Values estimated by a neural network for possibly hypothetical materials (not simulated directly)

ML-r2SCAN+rVV10 and r2SCAN predicts that MgK₄I₆ (Im3̄m, no. 229) has an effective mass of the hole polaron of 4.3 m_e.
ML-DFT (r2SCAN) predicts that AcSeF (P6̄m2, no. 187) has an effective mass of the hole polaron of 1.72 m_e.
ML-r2SCAN+rVV10 and r2SCAN gives In8AsP7 (F-43m) an effective mass of the hole polaron of 0.56 m_e.
ML-DFT (r2SCAN) predicts that ZnSc2O4 (P4122) has an effective mass of the hole polaron of 6.3 m_e.
ML-DFT (r2SCAN) gives Sn₂ZrCa₃O₉ (R3̄, no. 148) an effective mass of the hole polaron of 8.3 m_e.
ML-DFT (r2SCAN) predicts that Mg₂Ca₂P₂O (I4/mmm, no. 139) has an effective mass of the hole polaron of 0.78 m_e.
ML-DFT (r2SCAN) predicts that PdCaTeO₆ (P312, no. 149) has an effective mass of the hole polaron of 9.1 m_e.
ML-r2SCAN+rVV10 and r2SCAN predicts that AgYCaTe₃ (Cmcm, no. 63) has an effective mass of the hole polaron of 0.47 m_e.
ML-DFT (r2SCAN) predicts that Ba5YNb2CuO12 (C2/m) has an effective mass of the hole polaron of 10.7 m_e.
ML-DFT (r2SCAN) predicts that Ta₂ZnN₄ (Cc, no. 9) has an effective mass of the hole polaron of 1.25 m_e.
ML-DFT (r2SCAN) gives Sr₃O₆S (P2₁/m, no. 11) an effective mass of the hole polaron of 14.6 m_e.
ML-DFT (r2SCAN) gives Tb₂C₂O₅S₂ (I4/mmm, no. 139) an effective mass of the hole polaron of 3.69 m_e.
ML-DFT (r2SCAN) gives YLaO₂Te (P2₁/m, no. 11) an effective mass of the hole polaron of 1.14 m_e.
ML-r2SCAN+rVV10 and r2SCAN gives C₆H₉N₁₅O₄ (P1̄, no. 2) an effective mass of the hole polaron of 7.7 m_e.
ML-DFT (r2SCAN) predicts that α-Eu₂GeS₄ has an effective mass of the hole polaron of 10.9 m_e.
ML-DFT (r2SCAN) gives SnCa₄S₅ (I4/mmm, no. 139) an effective mass of the hole polaron of 0.312 m_e.
ML-r2SCAN+rVV10 and r2SCAN predicts that Ga₂MgSe₄ (P4̄, no. 81) has an effective mass of the hole polaron of 1.24 m_e.
ML-r2SCAN+rVV10 and r2SCAN predicts that In₃MgSb₃Te (R3m, no. 160) has an effective mass of the hole polaron of 0.351 m_e.
ML-r2SCAN+rVV10 and r2SCAN gives AlBiBa₂S₅ (P1̄, no. 2) an effective mass of the hole polaron of 4.0 m_e.
ML-r2SCAN+rVV10 and r2SCAN gives BaLaLiSeS2 (Cmcm) an effective mass of the hole polaron of 2.04 m_e.
ML-DFT (r2SCAN) predicts that Y3SiAgTeSe9 (P1) has an effective mass of the hole polaron of 1.86 m_e.
ML-r2SCAN+rVV10 and r2SCAN predicts that Cs₂Se₅ (C2/m, no. 12) has an effective mass of the hole polaron of 1.15 m_e.
ML-DFT (r2SCAN) gives Y₂HgS₂F₄ (I4/mmm, no. 139) an effective mass of the hole polaron of 2.11 m_e.